Machine-learning estimates, not calculations

Q: What does estimated r2SCAN+rVV10 give for F-43m GaP(110) covered by Pm-3m SrTl(110) (remark: this method failed a lab check: work of separation)?
A: The separation work is 1.4 J/m2.

Task: estimate the estimated r2SCAN+rVV10 result for I4/mmm MoSi2(001) on P4/mmm TiAl(001).
Answer: separation work 4.8 J/m2